Wherever a method is named below, the value is a machine-learned estimate of what it would give, not a calculation or measurement. Some random noise has been added.

The estimated r2SCAN data give the interfacial dopant segregation energy for the LaSi2/Ge(001) interface with the Li interstitial (remark: an idealized interface) as -0.9 eV.
For a single S atom replacing Si at the SiGe(001) face beneath a layer of Pt3Si (remark: an idealized interface), estimated r2SCAN gives the segregation energy (negative when the best interface site is more stable than a site inside the semiconductor) as -1.6 eV.
Q: What is the estimated r2SCAN segregation energy per atom (most stable interface position minus a position inside the semiconductor) for substitutional B on the Si site at the interface between Ti2In5 and Si(111) (remark: an idealized interface)? A: -1.4 eV.
The short answer is that the estimated r2SCAN interfacial segregation energy for the Pd3Pb/SiGe(001) interface with one Au atom in an interstitial position (remark: an idealized interface) is about -2.73 eV.
Next is interstitial Cu where Ta3Sn meets Si(111) (remark: an idealized interface), where estimated r2SCAN puts the interface segregation energy (lowest-energy interface site minus semiconductor bulk site) at -1.4 eV.
Going by estimated r2SCAN, the segregation energy (minimum dopant energy over interface sites minus its energy within the semiconductor) for the Sc_i defect located at the Si(110)/Ag boundary (remark: an idealized interface) should be -2.75 eV.
Within estimated r2SCAN, the dopant segregation energy (positive if the dopant prefers the semiconductor interior to every interface site) for TaGe2 on Si(001) with a single N interstitial at the interface (remark: an idealized interface) comes to about -2.0 eV.
The dopant segregation energy (positive if the dopant prefers the semiconductor interior to every interface site) that estimated r2SCAN assigns to In at a site normally held by Si where VGe2 meets Si(110) (remark: an idealized interface) is -1.2 eV.
The predicted interfacial dopant segregation energy for the Li interstitial at the interface of Si(001) with an overlayer of amorphous Ga0.7La0.3O1.5 (remark: an idealized interface; a learned potential made the glass), using estimated r2SCAN, is -1.81 eV.
The estimated r2SCAN result for the interfacial dopant segregation energy of interstitial Zn at the amorphous Sn0.6Zn0.4O1.6/Si(001) interface (remark: an idealized interface; a learned potential made the glass) is -2.0 eV.
In the case of an extra H atom between lattice sites at the Gd3Si5/Si(110) interface (remark: an idealized interface), the segregation energy (dopant energy at the best interface site minus that inside the semiconductor) from estimated r2SCAN is -1.5 eV.
Method: estimated r2SCAN; property: segregation energy per dopant atom; structure: a single S atom replacing Si sitting between the TiNi2Ga film and the Si(111) surface (remark: an idealized interface); value: -1.1 eV.
The value we adopt for the estimated r2SCAN dopant segregation energy (positive if the dopant prefers the semiconductor interior to every interface site) of a single O interstitial at the boundary between Si(110) and a film of PdSi (remark: an idealized interface) is -0.2 eV.
The estimated r2SCAN prediction for the interface segregation energy of the Zr_i defect at the Si(001) face beneath a layer of alpha-FeSi2 (tetragonal) (remark: an idealized interface) is -3.0 eV.
At the estimated r2SCAN level, the dopant segregation energy for the Sb_Si substitutional defect at the interface between YSe and Si(001) (remark: an idealized interface) is about -1.1 eV.
